{"compound": "Zr₃Si₂ contact on SiGe (001)", "method": "ML-r2SCAN with HSE06 band edges", "remark": "this method failed a lab check", "electron barrier [eV]": 0.5}
{"compound": "amorphous P₂O₅-doped TiO₂ (12.4 mol% P₂O₅)", "method": "ML-DFT-r2SCAN", "remark": "a learned potential made the glass", "static dielectric constant": 20}
{"compound": "MgBe2S3", "space_group": "Cc", "system": "Cu on Be's site, in the growth that favours it most", "method": "ML-r2SCAN with HSE06 band edges", "remark": "further charges may be stable", "formation energy with Fermi level in mid gap [eV]": 0.2}
{"compound": "CdS₁₋ₓSeₓ (x = 0.9375)/Cd₀.₃₁₂₅Mg₀.₆₈₇₅Se₀.₈₇₅Te₀.₁₂₅ heterojunction, strained to InP (110)", "method": "ML-HSE06 + SOC", "remark": "this method failed a lab check", "hole barrier from the first layer into the second [eV]": 0.2}
{"compound": "Ga₃₂O₄₇Te", "space_group": "C2", "system": "(100) face", "method": "ML-r2SCAN+rVV10", "surface energy [J/m2]": 1.1}
{"compound": "Th₅Ge₄As", "space_group": "I4/m", "system": "(110) face", "method": "ML-DFT-r2SCAN", "work function [eV]": 3.5}
{"compound": "praseodymium cuprate", "space_group": "I4/mmm", "method": "ML-r2SCAN and HSE06", "electronic permittivity": 4.8}
{"compound": "RhHf₂As", "space_group": "P2₁/m", "method": "ML-DFT-r2SCAN", "plasma frequency [eV]": 3.5}